Approximate values from a learned model for materials that may not exist

Mo2Cr (Cmcm), (041) surface; ML-r²SCAN; adsorption energy of H2O by r2SCAN -0.71 eV
monoclinic Nb<sub>2</sub>NiMg<sub>2</sub>O<sub>8</sub> (C2/c, #15), (110) surface plane; an ML model of the study of adsorption in HSE06 (starting from r²SCAN's structures); adsorption energy of OH by HSE06 1.45 eV